Q: What does ML-DFT (r2SCAN) give for Y5Th2Ir6 (space group I4/mmm)?
A: The bulk modulus B$_0$ is 113 GPa.